{"formula": "Al0.875Ga0.125As0.5625P0.4375/Al0.25Ga0.75As0.625Sb0.375 interface, pseudomorphic on Si0.5Ge0.5(001)", "xc": "ML-HSE06 with spin–orbit coupling", "remark": "this method failed a lab check", "band offset VBM(Al0.875Ga0.125As0.5625P0.4375) − VBM(Al0.25Ga0.75As0.625Sb0.375) [eV]": -1.2}
{"formula": "Au2HfMn3", "sg": "#65", "xc": "ML-r2SCAN", "bulk elastic modulus [GPa]": 116}
{"formula": "BrFN2Sr4", "sg": "#166", "xc": "ML-r2SCAN", "bulk elastic modulus [GPa]": 54}
{"formula": "Ca2O6SbYb", "sg": "#14", "case": "(10-1) surface plane, from the bulk band edges", "xc": "ML-r2SCAN", "ionization potential [eV]": 5.8}
{"formula": "monolayer ZrS2 on VTe2", "xc": "ML-r2SCAN+rVV10", "work of separation without relaxation [J/m2]": 0.3}
{"formula": "Cd8SeTe7", "sg": "#216", "case": "selenium-site iodine, in the growth that favours it most", "xc": "ML-r2SCAN+rVV10 with HSE06 band edges", "remark": "further charges may be stable", "defect formation energy with E_F halfway between the VBM and CBM [eV]": 0.0}
{"formula": "Ba2Fe3NdO8", "sg": "#123", "case": "neutral iron monovacancy, Fe-rich", "xc": "ML-r2SCAN+U", "E_f [eV]": 5.0}
{"formula": "CBrF3 (R-13B1)", "sg": "#64", "case": "(130) surface plane", "xc": "ML-r2SCAN+rVV10", "ionization potential [eV]": 7.9}
{"formula": "F16H4Sb2Zn", "sg": "#3", "case": "(102) surface plane", "xc": "ML-r2SCAN+rVV10", "ionization potential [eV]": 10.3}
{"formula": "YP (yttrium(III) phosphide)", "sg": "#225", "case": "(100) surface plane", "xc": "ML-r2SCAN", "Cl adsorption energy (r2SCAN) [eV]": -0.9}
{"formula": "Bi2TeO5 (100) [Aem2]/YCu5 (10-10) [P6/mmm]", "xc": "ML-r2SCAN+rVV10", "remark": "this method failed a lab check", "ideal work of separation (W_sep) [J/m2]": 2.6}
{"formula": "Si (100)–ScH2 interface, with W segregated at the interface", "xc": "ML-r2SCAN", "specific interface energy γ_i [J/m2]": 0.8}
{"formula": "Ru", "sg": "P4132", "case": "dilute Ge solute", "xc": "ML-r2SCAN", "solution enthalpy referenced to the pure solute element [eV]": -0.1}
{"formula": "K2O8RbV2Y", "sg": "#164", "xc": "ML-r2SCAN", "hole mass [m_e]": 4}
{"formula": "YSb on Si(001), with segregated N", "xc": "ML-r2SCAN", "specific interface energy γ_i [J/m2]": 0.7}
{"formula": "amorphous Al2O3–HfO2–SiO2 (38.9 mol% Al2O3, 50 mol% HfO2, 11.1 mol% SiO2)", "xc": "ML-r2SCAN+rVV10", "remark": "a learned potential made the glass", "Young's modulus [GPa]": 146}
{"formula": "amorphous Te32Ge28Sn28Si12", "xc": "ML-r2SCAN+rVV10", "remark": "a learned potential made the glass", "Young's modulus [GPa]": 38}
{"formula": "WS2 (0001) [P63/mmc] on a CaCd2Sb2 (10-11) [P-3m1] substrate", "xc": "ML-r2SCAN+rVV10 with HSE06 band edges", "band offset VBM(WS2) − VBM(CaCd2Sb2) [eV]": -1.3}
{"formula": "C22H8F8", "sg": "P-1", "case": "neutral C vacancy, C-rich", "xc": "ML-r2SCAN", "E_f [eV]": 0.3}
{"formula": "As10Cr5Fe5Ta5Ti3V2", "sg": "#11", "case": "(100) surface plane", "xc": "ML-r2SCAN", "work function φ [eV]": 4.3}
{"formula": "FePt on AlGaN2(10-10)", "xc": "ML-r2SCAN with HSE06 band edges", "remark": "this method failed a lab check", "n-SBH [eV]": 2.1}
{"formula": "amorphous Ta2O5–SiO2–HfO2 (37 mol% Ta2O5, 46.6 mol% SiO2, 16.4 mol% HfO2)", "xc": "ML-r2SCAN+rVV10", "remark": "a learned potential made the glass", "mass density (ρ) [g/cm^3]": 5.9}
{"formula": "AuFe3LaMnZr", "sg": "#62", "xc": "ML-r2SCAN", "modulus of rigidity (G) [GPa]": 44}
{"formula": "LaSeF (10-10) [P63/mmc]/AgGaTe2 (101) [I-42d]", "xc": "ML-r2SCAN+rVV10", "remark": "this method failed a lab check", "ideal work of separation (W_sep) [J/m2]": 0.4}
{"formula": "Y3Ga/Al2O3 interface, with 2 interfacial O atoms per nm²", "xc": "ML-r2SCAN", "remark": "a learned potential made the glass", "ideal work of separation with unrelaxed surfaces [J/m2]": 3.7}
{"formula": "ScAsS3", "sg": "P21/m", "case": "N on S's site, in the growth that favours it most", "xc": "ML-r2SCAN with HSE06 band edges", "remark": "further charges may be stable", "defect formation energy with E_F halfway between the VBM and CBM [eV]": 1.9}
{"formula": "F-terminated diamond (111)–NbCrN interface", "xc": "ML-r2SCAN", "specific interface energy γ_i [J/m2]": -4.9}
{"formula": "CdAs2 (cadmium diarsenide)", "sg": "#98", "case": "arsenic-site carbon", "xc": "ML-r2SCAN+rVV10 with HSE06 band edges", "remark": "further charges may be stable", "acceptor ionization energy (0/1−) [eV]": 0.2}
{"formula": "Y (yttrium)", "sg": "#194", "case": "isolated Fe impurity", "xc": "ML-r2SCAN", "solution enthalpy referenced to the pure solute element [eV]": 1.2}
{"formula": "Cr6F50Mo4Xe5", "sg": "#16", "xc": "ML-HSE06", "estimated band gap E_g [eV]": 2.9}
{"formula": "ZnSe1−xTex (x = 0.0625)/AlAs1−xPx (x = 0.4375) interface, pseudomorphic on Zn0.25Mg0.75S(001)", "xc": "ML-HSE06 with spin–orbit coupling", "remark": "this method failed a lab check", "band offset VBM(ZnSe0.9375Te0.0625) − VBM(AlAs0.5625P0.4375) [eV]": -0.1}
{"formula": "In0.75Ga0.25As0.5P0.5/In0.3125Al0.6875As0.5Sb0.5 interface, pseudomorphic on AlAs(001)", "xc": "ML-HSE06 with spin–orbit coupling", "remark": "this method failed a lab check", "band offset VBM(In0.75Ga0.25As0.5P0.5) − VBM(In0.3125Al0.6875As0.5Sb0.5) [eV]": -0.5}